SmGa2Sn2B5Au8 [Immm, no. 71] by ML-r²SCAN => absorption cross section per unit volume of a small sphere in water from 700 to 1350 nm 4.05 μm²/μm³
TaLaCa2P4 [Pmn21, no. 31], at 300 K by ML-r²SCAN => volumetric heat capacity at constant volume 1.41 MJ/(m³ K)
Al2Ni9Nb [P4/mmm, no. 123] by ML-r²SCAN => percentage of solar radiation absorbed by an opaque slab 35.6 %
Zn2HgMgS4 [I-42m, no. 121] by ML-r²SCAN => phonon cut-off frequency ν_max 385 cm-1